an ML model of a dielectric-dependent hybrid + spin-orbit coupling gives the barium stannate/Sr$_{0.5}$Ba$_{0.5}$HfO$_3$ heterojunction on PrScO$_3$(001) (remark: this method failed a lab check) a band offset CBM(Ba$_{0.5}$Sr$_{0.5}$HfO$_3$) − CBM(BaSnO$_3$) of 2.69 eV.